These calculated values have been blurred a little, so none is exact

Task: estimate the approximate HSE06 result for aluminum at a hafnium site paired with yttrium in place of one hafnium atom in monoclinic HfO2 (remark: the host may rearrange around Al_Hf–Y_Hf(0)).
Answer: binding energy (positive if they attract) (between neutral defects) 2.28 eV

Task: estimate the approximate HSE06 result for Ti on Si's site next to a vacancy of Si in 4H-SiC (space group P63mc) (remark: Ti_Si–v_Si(0) can rearrange into a lower defect; Ti_Si–v_Si can rearrange into a lower defect; v_Si can rearrange into a lower defect).
Answer: complex binding energy for total charge 0 -0.17 eV

Task: estimate the approximate HSE06 result for a nearest-neighbor pair of a V_Ga vacancy and a Si_Ga substitution in alpha-GaN.
Answer: E(+1/0) − E_VBM 1.25 eV